Estimates, from a fitted model

compound | ML-estimated energy of formation [eV/atom]
Rb2US4: -1.57
Th14Ge19: -0.78
Ho2Am2La2O9: -3.73
Gd3Th6N11: -1.82
V2UO6: -2.99
actinium triiodide (AcI3): -1.88
LiPu3: -0.12
Rb3PaF8 (I4/mmm): -3.60
Rh4InAl6Pu: -0.82